ML estimates (not first-principles results):

When orthorhombic Li3Ti3V5Co8Si8 [#25] is calculated with ML-r2SCAN, the ion-clamped dielectric constant is 22.8.